# Approximate values from a learned model for possibly hypothetical materials

Within ML-r²SCAN, the (11-1) surface of C6H15NO4 [C2] is found to have an ionization potential (IP) of 5.9 eV.
Within ML-r2SCAN+rVV10, the (110) face of CuAg$_2$NbSe$_4$ (copper silver niobium selenide) [#111] is found to have an ionization potential (IP) of 4.6 eV.
The (01$\bar{1}$2) face of Rb$_2$Sn(OH)$_6$ [#148] was studied in ML-r²SCAN, where its ionization potential (IP) equals 5.3 eV.
The (121) face of V$_5$Zn$_6$O$_{18}$ (vanadium zinc oxide) [#84] was studied in ML-r²SCAN, where its ionization potential (IP) equals 6.0 eV.
Within ML-r²SCAN, the (001) surface of MnMoTeO6 [P21212] is found to have an ionization potential (IP) of 7.1 eV.
The (010) face of Zn$_3$CoSe$_4$ (zinc cobalt selenide) [#26] was studied in ML-r²SCAN, where its ionization potential (IP) equals 5.7 eV.
The (010) surface of Nb6Br13F [C2/m] was studied in ML-r2SCAN+rVV10, where its ionization potential (IP) equals 5.2 eV.
Within ML-r²SCAN, the (001) face of SrTi$_2$O$_5$ (strontium titanium oxide) [#59] is found to have an ionization potential (IP) of 5.3 eV.
The (100) face of MgZn$_2$Se$_2$Te [#36] was studied in ML-r²SCAN, where its ionization potential (IP) equals 6.1 eV.
Within ML-r2SCAN+rVV10, the (111) face of AgC$_4$P$_3$ [#1] is found to have an ionization potential (IP) of 5.2 eV.
The (001) face of Rb$_3$Cd$_2$Cl$_2$F$_5$ [#139] was studied in ML-r²SCAN, where its ionization potential (IP) equals 6.7 eV.
Within ML-r2SCAN+U+rVV10, Rb(CeF4)F(0 0 1) surface [Pnma] is found to have an ionization potential (IP) of 8.7 eV.